Surrogate-model predictions

{"formula": "α-Al2O3", "case": "nearest-neighbor pair of S replacing an O atom and a S_O substitution", "xc": "ML-predicted HSE06", "remark": "shallow levels aren't counted", "transition level above valence band (+2/0) [eV]": 2.35}
{"formula": "ZrO2", "case": "Au_int in charge state +1, monoclinic", "xc": "ML-estimated r2SCAN", "diffusion barrier [eV]": 2.48}